Machine-learning estimates, not calculations

With estimated HSE06, we obtain for a nearest-neighbor pair of a Cr interstitial and substitutional Ga on the Zn sublattice in InGaZnO4 in P2/m (an ordered alloy) (remark: shallow levels aren't counted) an energy of the +4/+3 transition above the valence band top of 0.61 eV.
Calculations on P on N's site next to interstitial Fe in hexagonal GaN with estimated HSE06 (remark: shallow levels aren't counted) yield a transition level above valence band (+3/+2) of 0.25 eV.
Calculations on the Ag_Si-Mn_i pair in diamond cubic Si in Fd-3m with ML-predicted HSE06 (remark: shallow levels aren't counted) yield a ε(+2/+1) above the valence band maximum of 0.09 eV.
Calculations on arsenic replacing an oxygen atom paired with tantalum at a tin site in rutile SnO2 with ML-estimated HSE06 (remark: shallow levels aren't counted) yield a thermodynamic charge transition level (+2/+1) from the valence band of 1.5 eV.